Estimates for ideal, clean interfaces

HfSiS(001) [P4/nmm]/Li(111) [Im3̄m] interface / surrogate r²SCAN+rVV10 / work of separation: 1.12 J/m²
P4/mbm Nb3Si2(100) on Fm-3m Ag(111) / surrogate r²SCAN+rVV10 / work of separation: 2.48 J/m²
P63/mmc Re(0001) on P4/nmm BaHI(001) / surrogate r²SCAN+rVV10 (remark: this method failed a lab check: work of separation) / work of separation: 0.64 J/m²
Ta₅Si₃(110) [I4/mcm]/Sr₃SnO(110) [Pm3̄m] interface / surrogate r²SCAN+rVV10 / work of separation: 1.79 J/m²
Rh(111) [Fm3̄m]/Ir₄Si₅(100) [P2₁/m] interface / surrogate r²SCAN+rVV10 / work of separation: 3.79 J/m²
VNi₃(001) [I4/mmm]/FeP₂(101) [Pnnm] interface / surrogate r²SCAN+rVV10 (remark: this method failed a lab check: work of separation) / work of separation: 4.8 J/m²
ThRh₃(100) [Pm3̄m]/NiS(101̄1) [R3m] interface / surrogate r²SCAN+rVV10 / work of separation: 3.57 J/m²
CuPd(110) on TiSi(001) (FeB type) / surrogate r²SCAN+rVV10 (remark: this method has passed no lab check, and failed one on pairs that react) / work of separation: 3.66 J/m²
Nb₅Te₄(110) [I4/m]/NbAs(001) [I4₁md] interface / surrogate r²SCAN+rVV10 / work of separation: 2.46 J/m²
Ta(110) on VN(001) (rock salt type) / surrogate r²SCAN+rVV10 (remark: this method has passed no lab check, and failed one on pairs that react) / work of separation: 3.28 J/m²
Rh₂P(110) [Fm3̄m]/CuInS₂(103) [I4̄2d] interface / surrogate r²SCAN+rVV10 (remark: this method failed a lab check: work of separation) / work of separation: 1.64 J/m²
BiInO₃(100) [Pna2₁]/LaOBr(001) [P4/nmm] interface / surrogate r²SCAN+rVV10 / work of separation: 0.37 J/m²
Fd-3m ScNi2(110) on Pm-3n Mo3Si(110) / surrogate r²SCAN+rVV10 / work of separation: 5.77 J/m²
Li(111) [Im3̄m]/Ti₆O(0001) [P3̄1c] interface / surrogate r²SCAN+rVV10 / work of separation: 1.98 J/m²
TiO₂(100) [P4₂/mnm]/SnNb₂O₆(001) [C2/c] interface / surrogate r²SCAN+rVV10 / work of separation: 0.6 J/m²
IrO₂(101) [P4₂/mnm]/ZrTe(101̄1) [P6̄m2] interface / surrogate r²SCAN+rVV10 / work of separation: 4.16 J/m²
MnIr(110) [P4/mmm]/Na₂Te(110) [Fm3̄m] interface / surrogate r²SCAN+rVV10 (remark: this method failed a lab check: work of separation) / work of separation: 1.23 J/m²
TaO₂(100) [P4₂/mnm]/Cu₂GeTe₃(010) [Imm2] interface / surrogate r²SCAN+rVV10 / work of separation: 0.28 J/m²
Cu₃Al(100) [Pmmn]/HfRu(111) [Pm3̄m] interface / surrogate r²SCAN+rVV10 / work of separation: 3.69 J/m²
NdNbO₄(010) [C2/c]/CaZn₂P₂(0001) [P3̄m1] interface / surrogate r²SCAN+rVV10 / work of separation: 0.73 J/m²
P63/mmc V2AlC(0001) on I4/mmm ZrH2(112) / surrogate r²SCAN+rVV10 / work of separation: 3.01 J/m²
LaCuOS(102) [P4/nmm]/BiFeO₃(112̄0) [R3c] interface / surrogate r²SCAN+rVV10 / work of separation: 1.26 J/m²
P63/mmc MoTe2(0001) on Fm-3m PbS(111) / surrogate r²SCAN+rVV10 / work of separation: 0.27 J/m²
WB(001) [I4₁/amd]/CaSc₂O₄(100) [Pnma] interface / surrogate r²SCAN+rVV10 (remark: this method failed a lab check: work of separation) / work of separation: 0.81 J/m²
I4/mcm Mo5Si3(110) on I4/mmm Pt2Si(101) / surrogate r²SCAN+rVV10 / work of separation: 3.47 J/m²
Rh(110) [Fm3̄m]/ScRh₃(110) [Pm3̄m] interface / surrogate r²SCAN+rVV10 / work of separation: 5.61 J/m²
MoSe₂(0001) [P6₃/mmc]/ZrSe₂(0001) [P3̄m1] interface / surrogate r²SCAN+rVV10 / work of separation: 0.3 J/m²
Y₂C(0001) [R3̄m]/ScNiBi(110) [F4̄3m] interface / surrogate r²SCAN+rVV10 (remark: this method failed a lab check: work of separation) / work of separation: 2.25 J/m²
AuSn(101̄0) [P6₃/mmc]/Zr₂Si(101) [I4/mcm] interface / surrogate r²SCAN+rVV10 / work of separation: 2.66 J/m²
YGa₂(101̄1) [P6/mmm]/NdGa₂(0001) [P6/mmm] interface / surrogate r²SCAN+rVV10 / work of separation: 2.18 J/m²
P6422 TaSi2(10-11) on R-3m RbErS2(0001) / surrogate r²SCAN+rVV10 (remark: this method failed a lab check: work of separation) / work of separation: 0.38 J/m²
TiTe₂(0001) [P3̄m1]/TaS₂(0001) [P6₃/mmc] interface / surrogate r²SCAN+rVV10 / work of separation: 0.34 J/m²